A machine-learned model estimated all of the following values to approximate the stated functional; they are not calculations or measurements. Some random noise has been added.

If you need the solute segregation energy (energy with the dopant at its preferred interface site less that with it in the semiconductor) for the amorphous Y0.8Sr0.2O1.4/Si(001) heterointerface hosting the Sn_Si substitutional defect (remark: an idealized interface; a learned potential made the glass), ML-estimated r2SCAN gives -0.3 eV.
Result for tetragonal SrTiO3 with C on the O sublattice sitting right next to Cu at an interstitial site, ML-estimated HSE06 level, neutral complex binding energy: 3.5 eV.
For substitutional Te located at the SiGe(001)/amorphous Ti0.8B0.2O1.63N0.18 boundary (remark: an idealized interface; a learned potential made the glass), ML-estimated r2SCAN gives the bulk-to-interface transfer energy (dopant energy at the best interface site minus that in the semiconductor) as -0.86 eV.
The ML-estimated HSE06 functional places the neutral-pair binding energy for the Li interstitial in the first coordination shell of one N atom in an interstitial position in germanium at 1.7 eV.
For Pt(001)/zircon-type ZrSiO4(100) with 1.9 Cl atoms per square nanometre between film and substrate (remark: not checked against measurements), ML-estimated r2SCAN gives the relaxed separation energy per unit area as 0.02 J/m2.
The ML-estimated HSE06 data give the binding energy (separated minus paired, all defects neutral) for substitutional Zr on the Si site in the first coordination shell of an interstitial vanadium atom in Si (Fd-3m) as 1.6 eV.
This section concerns the In(101)/HfSiO4(101) (zircon structure) interface with N impurities at 4.0e14 cm⁻² (remark: this method failed a lab check: a work of adhesion's change between two substrates), whose relaxed work of separation (cost per unit area of detaching the film, with the impurity on the more favourable face) in ML-estimated r2SCAN+rVV10 is about 1.6 J/m2.
As for Cr(110) deposited over an amount of Mn equivalent to 3/4 ML on HfO2(111) (baddeleyite structure) (remark: not checked against measurements), the work of separation with ML-estimated r2SCAN comes out at 1.7 J/m².
